Machine-learning estimates, not calculations

[estimated r2SCAN+rVV10] PtGe₂ (110)/NaF (100) interface (remark: this method failed a lab check: work of separation): work of interfacial separation = 0.2 J/m²
[estimated r2SCAN+rVV10] NiAl (110)/BaCu₂S₂ (100) interface (remark: this method failed a lab check: work of separation): work of interfacial separation = 1.76 J/m²